monoclinic CsRbTiSe₂Te in C2/m | ML-r2SCAN+rVV10 | m*_DOS,h 2.30 m_0
cubic nickel bromate in Pa-3 | ML-r2SCAN+U | Debye velocity 2.61 km s⁻¹
Hf3Fe2Cu in P4/mmm | ML-r²SCAN | maximum plasma frequency 4.19 eV
YIr2O6 in C2/m | ML-r²SCAN | mass per unit volume 8.52 g/cc
tetragonal Sc₄SnTe₃ in I4/mmm | ML-r2SCAN+rVV10 (remark: probably metallic, and in good metals electrons carry most of the heat) | lower limit of lattice thermal conductivity 0.639 W/(m·K)
SPAs in P63mc | ML-r2SCAN+rVV10 and r2SCAN | maximum shear piezoelectric charge constant 7.6 pC/N
orthorhombic KSb₄N₇ in Pnma | ML-r²SCAN | Debye temp. (from avg. phonon frequency) 728 K
orthorhombic CsAlSi₁₆ in Ibca, Sb replacing Si, in the growth that favours it most | ML-r2SCAN with HSE06 band edges (remark: further charges may be stable) | formation energy in the 0 charge state with the Fermi level at the valence band maximum 1.28 eV
orthorhombic YZrIn₂ in Pmmm | ML-r²SCAN | unscreened free-electron (Drude) plasma energy 3.85 eV
tetragonal MgGa₈ in I4/mmm | ML-r²SCAN (remark: probably metallic, and in good metals electrons carry most of the heat) | lower limit of lattice thermal conductivity 0.462 W/(m·K)
tetragonal Li₇Mg₃Cd₄P₇ in I4/m | ML-r²SCAN | second-order elastic constant C12 29 GPa
tetragonal Li₅In₂VSe₈ in P-42m | ML-HSE06 | cell volume per atom 27.2 Å3/atom